# Predictions of a model fitted to DFT (not simulated directly)

Hf₃GaN(3 1 0) slab (Pm3̄m); ML-r²SCAN; surface energy: 1.6 J/m²
C₂H₆N₂O(1 0 2) slab (P2₁2₁2₁); ML-r²SCAN; ionization potential: 5.7 eV